Properties predicted by machine learning for known or invented materials (not calculations):

Rb3GePSe7 (space group P-1), As on Se's site by ML-HSE06 (remark: further charges may be stable) → trap level E_t − E_v (-/0) 1.29 eV
Y3ScO6 (space group Cmc21), V_Y by ML-r2SCAN with HSE06 band edges (remark: further charges may be stable) → trap level E_t − E_v (-/0) 1.29 eV